Surrogate-model predictions

Formula & Method & Remark & Work of separation [J/m²] \\
\hline
MnPt(001) on an OsP$_{2}$(101) substrate & estimated r²SCAN+rVV10 & this method failed a lab check: work of separation & 3.46 \\